Machine-learning estimates (not simulated directly).

ZrMnPb (Pnma) by ML-r2SCAN meta-GGA => phonon-limited resistivity at 300 K 107 μΩ cm
V₃Ru (Pm-3n, cubic) by ML-r2SCAN meta-GGA => phonon-limited resistivity at 300 K 20.3 μΩ cm
RuAlGe (P4/nmm, tetragonal) by ML-DFT (PBEsol) => phonon-limited resistivity at 300 K 24.0 μΩ cm
WCu₃ (Pm-3m, cubic) by ML-DFT (PBEsol) => phonon-limited resistivity at 300 K 10.1 μΩ cm
ScVPt₃Rh₃ (P-1, triclinic) by ML-r2SCAN meta-GGA => phonon-limited resistivity at 300 K 32.3 μΩ cm
Yb3Hf2Zn6Si7As3 (Pm) by ML-r2SCAN meta-GGA => phonon-limited resistivity at 300 K 45.1 μΩ cm
Ca₄PtAg₃ (C2/c, monoclinic) by ML-PBEsol+SOC => phonon-limited resistivity at 300 K 15.5 μΩ cm
Sr₂IrSn₈ (P4/mmm, tetragonal) by ML-r2SCAN meta-GGA => phonon-limited resistivity at 300 K 48 μΩ cm
Hf4Ta3 (P6/mmm) by ML-PBEsol+SOC => phonon-limited resistivity at 300 K 79 μΩ cm
CaPd₂Bi₂ (P2₁/m, monoclinic) by ML-r2SCAN meta-GGA => phonon-limited resistivity at 300 K 44.2 μΩ cm
InSi₃SnAu₂ (P-42m, tetragonal) by ML-r2SCAN meta-GGA => phonon-limited resistivity at 300 K 28.5 μΩ cm
CaPt₂AuB (P4mm, tetragonal) by ML-DFT (PBEsol) => phonon-limited resistivity at 300 K 7.5 μΩ cm
LaPd₂Al (P6₃/mmc, hexagonal) by ML-r2SCAN meta-GGA => phonon-limited resistivity at 300 K 20.4 μΩ cm
Y₆RuGa₂ (P-62m, hexagonal) by ML-r2SCAN meta-GGA => phonon-limited resistivity at 300 K 137 μΩ cm
CuGe (P6₃/mmc, hexagonal) by ML-r2SCAN meta-GGA => phonon-limited resistivity at 300 K 9.0 μΩ cm
Co₁₃Ni₁₆ (I-43m, cubic) by ML-r2SCAN meta-GGA => phonon-limited resistivity at 300 K 4.62 μΩ cm
Ba₃UIn₂Ag₃Au (P2₁/c, monoclinic) by ML-PBEsol+SOC => phonon-limited resistivity at 300 K 154 μΩ cm
YPdP (P6₃/mmc, hexagonal) by ML-r2SCAN meta-GGA => phonon-limited resistivity at 300 K 40.3 μΩ cm
Ti8WN7 (Fm-3m) by ML-r2SCAN meta-GGA => phonon-limited resistivity at 300 K 46.3 μΩ cm
ScZr₃N₄ (Pmmn, orthorhombic) by ML-DFT (PBEsol) => phonon-limited resistivity at 300 K 15.5 μΩ cm
Nb₂Ag (Pmmn, orthorhombic) by ML-DFT (PBEsol) => phonon-limited resistivity at 300 K 22.2 μΩ cm
TiMn₆Zn₃Fe₂ (Pm, monoclinic) by ML-r2SCAN meta-GGA => phonon-limited resistivity at 300 K 75 μΩ cm
CaMg₂Si₂ (I4/mmm, tetragonal) by ML-DFT (PBEsol) => phonon-limited resistivity at 300 K 33.7 μΩ cm
Ru2VSi (Fm-3m) by ML-r2SCAN meta-GGA => phonon-limited resistivity at 300 K 59 μΩ cm